Estimates, from a fitted model

For each compound: ML-estimated volume per atom [Å³]; ML-estimated total thermal conductivity [W m⁻¹ K⁻¹]; ML-estimated Debye temperature θ_D [kelvin]
AsHgSe2, 25.7, 0.79, 160
Sn14H18I2N2Pd, 18.97, 1.58, 170
TlOsF6, 16.28, 0.86, 150
VPH6BrO6, 10.60, 1.88, 350
LiPHSe3F, 20.5, 1.18, 180
K2SH4O6 (Pbca), 12.54, 1.02, 310
CeSnHg, 27.0, 1.67, 190
GaCrCdSe4, 24.5, 1.35, 220
Rb2KGaF6, 17.08, 1.58, 290
Bi2In4O9, 13.84, 2.92, 340
CsAgNbOF5, 17.02, 0.427, 190
AuPd2, 15.42, 79, 230
Li0.8Na0.2MgSb, 24.8, 3.63, 300
Sr4NaW2N7, 16.84, 2.61, 320
V2NiF12, 12.85, 1.78, 320
Ba3MgCoSe6, 28.4, 0.70, 210